Approximate values from a learned model for known or invented materials (not first-principles results)

crystalline Os3W on amorphous ZrO2 was studied in ML-r2SCAN (remark: a learned potential made the glass), where its unrelaxed W_sep equals 2.33 J m-2.

In0.0625Al0.6875Ga0.25Sb/In0.5Ga0.5As0.5Sb0.5 on InAs(110) was studied in ML-HSE06+SOC (remark: this method failed a lab check), where its conduction band offset of the second layer with respect to the first layer equals -0.91 eV.